Machine-learning estimates, not calculations

At the estimated HSE06 level, La on Zn's site next to W on In's site in InGaZnO4 [P2/m] (an ordered alloy) (remark: shallow levels aren't counted) shows a ε(+4/+3) referenced to the valence band edge of 1.82 eV.
According to ML-estimated HSE06, one Se atom in place of a host O atom next to substitutional B on the Hf site in monoclinic HfO2 [P21/c] (remark: shallow levels aren't counted) has a ε(-2/-3) referenced to the valence band edge of 5.45 eV.
According to ML-predicted HSE06, Be on Ge's site next to interstitial Ni in quartz-type GeO2 (remark: shallow levels aren't counted) has a ε(-1/-2) above the valence band maximum of 4.83 eV.
According to ML-HSE06, a single Na atom replacing Si paired with As occupying one Si site at nearest-neighbour distance in 4H-SiC (remark: shallow levels aren't counted) has a thermodynamic -1/-2 level above the valence band of 1.68 eV.